Output of a DFT surrogate (not first-principles results)

CoB (001) on a Cu₃Al (001) substrate / ML-r2SCAN+rVV10 (remark: this method failed a lab check) / W_sep: 3.56 J/m^2
BaFe₂GeSe₆ (P4/mbm, No. 127), Fe on the Ba site, in the growth that favours it most / ML-r2SCAN with HSE06 band edges (remark: further charges may be stable) / formation energy (EF = Eg/2): 1.74 eV
Ge6H28C12NO12F3 (P1) / ML-r2SCAN meta-GGA / mean linear CTE at room temperature: 20.8 10⁻⁶/K
ZrB₂ contact on Si (111), with Se segregated at the interface / ML-r2SCAN meta-GGA / interface energy: 1.46 J/m^2
ferroelectric orthorhombic HfO₂ (110) on a MoP (101̄1) substrate / ML-r2SCAN+rVV10 (remark: this method failed a lab check) / W_sep: 1.89 J/m^2
MgAl₃Sb₂Te₅ (Pmn2₁, No. 31), at 300 K / ML-r2SCAN+rVV10 / isotope-pure lattice thermal conductivity (LTC): 3.9 W m⁻¹ K⁻¹
Ce₃Hf₁₀Th₂N₂₀ (001) surface (Pnma, No. 62) / ML-r2SCAN meta-GGA / surface formation energy: 1.58 J/m^2
SrZnO2 (Pmc21), neutral O vacancy, O-rich / ML-r2SCAN meta-GGA / E_form: 4.52 eV